Mg2Zn (space group I4/mcm) / ML-r2SCAN meta-GGA / hyperbolic spectral bandwidth Δ(ħω): 0.000 eV
SrSnPF (space group P4/nmm) / ML-r2SCAN meta-GGA / hyperbolic spectral bandwidth Δ(ħω): 0.668 eV
VCuAl2 (space group P4/nmm) / ML-r2SCAN meta-GGA / hyperbolic spectral bandwidth Δ(ħω): 0.000 eV
Zr3Nb2Ga4 (space group C2/m) / ML-r2SCAN meta-GGA / hyperbolic spectral bandwidth Δ(ħω): 0.000 eV
SrPd4As3 (space group P4/mmm) / ML-r2SCAN meta-GGA / hyperbolic spectral bandwidth Δ(ħω): 0.000 eV
hexagonal LaCu<sub>2</sub> (space group No. 194) / ML-r2SCAN meta-GGA / hyperbolic spectral bandwidth Δ(ħω): 0.000 eV
orthorhombic Sc<sub>2</sub>Pd<sub>3</sub>Si<sub>4</sub> (space group No. 64) / ML-r2SCAN meta-GGA / hyperbolic spectral bandwidth Δ(ħω): 0.000 eV
trigonal AsSe<sub>3</sub> (space group No. 164) / ML-r2SCAN+rVV10 / hyperbolic spectral bandwidth Δ(ħω): 0.024 eV
tetragonal Ba<sub>2</sub>AgAu<sub>4</sub>Ge<sub>3</sub> (space group No. 115) / ML-r2SCAN meta-GGA / hyperbolic spectral bandwidth Δ(ħω): 0.000 eV
TiGe4 (space group Ccce) / ML-r2SCAN meta-GGA / hyperbolic spectral bandwidth Δ(ħω): 0.000 eV
monoclinic MgCa<sub>4</sub>Nb (space group No. 12) / ML-r2SCAN meta-GGA / hyperbolic spectral bandwidth Δ(ħω): 0.000 eV
tetragonal Nb<sub>4</sub>AgSi (space group No. 83) / ML-r2SCAN meta-GGA / hyperbolic spectral bandwidth Δ(ħω): 0.000 eV
tetragonal ZnAuY (space group No. 107) / ML-r2SCAN meta-GGA / hyperbolic spectral bandwidth Δ(ħω): 0.000 eV
rhombohedral Er<sub>3</sub>MgPt<sub>4</sub> (space group No. 166) / ML-r2SCAN meta-GGA / hyperbolic spectral bandwidth Δ(ħω): 0.000 eV
orthorhombic Li<sub>4</sub>Ba<sub>3</sub>Sb<sub>4</sub> (space group No. 71) / ML-r2SCAN+rVV10 / hyperbolic spectral bandwidth Δ(ħω): 0.027 eV
hexagonal ScNbCo<sub>6</sub> (space group No. 194) / ML-r2SCAN meta-GGA / hyperbolic spectral bandwidth Δ(ħω): 0.000 eV